Estimates from a network trained on simulations for known or invented materials (not simulated directly)

crystal	method	remark	Young's modulus [GPa]
a-Si0.41Al0.39La0.2O0.715N0.66	ML-r2SCAN+rVV10	a learned potential made the glass	138
amorphous 93Y2O3–7Sc2O3 (mol%)	ML-r2SCAN+rVV10	a learned potential made the glass	113
Ga47Ni39B14 metallic glass	ML-r2SCAN meta-GGA	a learned potential made the glass; the modulus is about 15% above a fully relaxed glass's	108
amorphous Ti65Zr33Ba2 oxide	ML-r2SCAN+rVV10	a learned potential made the glass	126
amorphous Zr48Si41La11 oxide	ML-r2SCAN+rVV10	a learned potential made the glass	95
amorphous Si59K24Sr17 oxide	ML-r2SCAN+rVV10	a learned potential made the glass	46.7
amorphous Sb22Te46Se32	ML-r2SCAN+rVV10	a learned potential made the glass	19.7
amorphous Hf88Al7Si5 oxynitride with 19% N	ML-r2SCAN+rVV10	a learned potential made the glass	156
amorphous Zn84P8Ge8 oxide	ML-r2SCAN+rVV10	a learned potential made the glass	84
amorphous 59.2ZrO2–29.1HfO2–11.7P2O5 (mol%)	ML-r2SCAN+rVV10	a learned potential made the glass	111
a-Ca31Bi27S42	ML-r2SCAN+rVV10	a learned potential made the glass	35.7
Fe82Si9B6Nb3 metallic glass	ML-r2SCAN meta-GGA	a learned potential made the glass; the modulus is about 15% above a fully relaxed glass's	152
amorphous 80.6SnO2–14.7ZnO–4.7In2O3 (mol%)	ML-r2SCAN+rVV10	a learned potential made the glass	124
a-Si78Ta22 (density 2.428 g/cm³)	ML-r2SCAN+rVV10	a learned potential made the glass	139
amorphous 88.7Al2O3–7.5WO3–3.8SnO2 (mol%)	ML-r2SCAN+rVV10	a learned potential made the glass	158
a-Si0.77Mg0.23O0.438N0.888	ML-r2SCAN+rVV10	a learned potential made the glass	183